## film of LaPb3 on Ge(110)
ML-DFT-r2SCAN results
interfacial energy per unit area (γ_int): 0.3 J m-2

## Zn3Te2S (0 0 1) (C2/m)
ML-r2SCAN+rVV10 results
valence band maximum below the vacuum level: 5.6 eV

## As26Ge10Sb14S50 glass
an ML model of a learned potential results
ρ: 3.5 g cm⁻³

## Sn (I41/amd), dilute S solute
ML-DFT-r2SCAN results
ΔH_sol (elemental solute reference): 0.0 eV

## PdS2 monolayer on a ZrN(100) electrode
ML-r2SCAN+rVV10 results
Wad (unrelaxed): 2.8 J m-2

## U3Nb2Ru3S4 (P-3)
ML-DFT-r2SCAN results
ħω_p: 1.6 eV

## GaAl2Te3 (C2/m)
ML-DFT-r2SCAN results
optical permittivity ε_opt: 7.2

## YFeO3 (Pnma), at 300 kelvin
ML-DFT-r2SCAN results
κL (isotopically pure): 6 W/m·K

## SbHg3Ti4O12 (Im-3), (211) surface
ML-DFT-r2SCAN results
γ_surf: 0.6 J m-2

## MgGa2Te2S2 (R-3m), Mg vacancy (VMg), in the growth environment that most promotes this defect
ML-r2SCAN+rVV10 with HSE06 band edges results
remark: further charges may be stable
formation energy with the Fermi level at midgap: 2.1 eV

## 36.1Sc2O3–32.7TiO2–31.3SiO2 glass (mol%)
ML-DFT-HSE06 results
remark: a learned potential made the glass
predicted energy gap including band tails: 4.6 eV

## crystalline CaCr deposited on Al2O3, with 4.5 O/nm² at the interface
ML-DFT-r2SCAN results
remark: a learned potential made the glass
W_sep (unrelaxed): 2.6 J m-2

## CeNBr (Imma)
ML-DFT-r2SCAN results
static dielectric constant ε0: 23

## Sr9Cl2O8 (P31m)
ML-DFT-HSE06 results
optical permittivity ε_opt: 3.2

## CuBe2BS4 (P-42m), (001) surface
ML-DFT-r2SCAN results
γ_surf: 0.8 J m-2

## NbVZnGa5 (P4/mbm)
ML-DFT-PBEsol results
shear modulus: 86 GPa

## CoSe2 (P-3m1), (0001) surface
ML-r2SCAN+rVV10 results
work function: 5.7 eV

## Ho4Se (Pbcm)
ML-DFT-r2SCAN results
formation enthalpy: -0.8 eV atom⁻¹

## film of Al0.5Zr0.5O0.7N0.7 on 4H-SiC
ML-r2SCAN with hybrid band edges results
remark: a learned potential made the glass; this method failed a lab check
conduction band offset Ec(Al0.5Zr0.5O0.7N0.7) − Ec(4H-SiC): -0.1 eV

## Dy5Rh4Si10 (P4/mbm)
ML-DFT-r2SCAN results
remark: 4f levels left out
predicted electronic band gap: 0.0 eV

## BaIn2O4 (P21/m), K on Ba's site
ML-DD-RSH-CAM results
remark: further charges may be stable
transition level ε(-/0) measured from the VBM: 1.6 eV

## ordered Si0.75Ge0.25Te (21-31) (R3m)
ML-r2SCAN+rVV10 results
γ_surf: 0.4 J m-2

## Nb3MoMn8 (P1)
ML-DFT-r2SCAN results
shear modulus: 93 GPa

## Zn3BeTe4 (P-43m), Te-on-Zn antisite defect (TeZn)
ML-r2SCAN+rVV10 with HSE06 band edges results
remark: further charges may be stable
transition level ε(-/0) measured from the VBM: 1.5 eV

## HgMn3O7 (P-1), at 300 kelvin
ML-r2SCAN+U results
κL (isotopically pure): 10 W/m·K

## BaRa2Sr2La2AlPd8 (Pm)
ML-DFT-r2SCAN results
ħω_p: 2.6 eV

## RbMgCd3IO7 (R3m), at 300 kelvin
ML-DFT-r2SCAN results
κL (isotopically pure): 2.3 W/m·K

## LaGaxLu1−xO3 (x = 0.75)/PbSnO3 heterojunction (substrate: PrScO3(001))
an ML model of a dielectric-dependent hybrid with spin–orbit coupling results
remark: this method failed a lab check
valence band offset Ev(LaGa0.75Lu0.25O3) − Ev(PbSnO3): -0.4 eV

## Na4AcNd3Mn4Te12 (P2_1/m)
ML-r2SCAN+rVV10 results
formation enthalpy: -1.2 eV atom⁻¹

## LiCaNiF6 (P1)
ML-r2SCAN+U results
average electron effective mass: 14 m_0

## Sr4BiON3 (Pbca)
ML-DFT-r2SCAN results
hole effective mass mp*: 2.7 m_0

## SnVSbO6 (P-31c), Mn on the vanadium site (Mn_V)
ML-r2SCAN with HSE06 band edges results
remark: further charges may be stable
transition level ε(0/+) measured from the VBM: 1.2 eV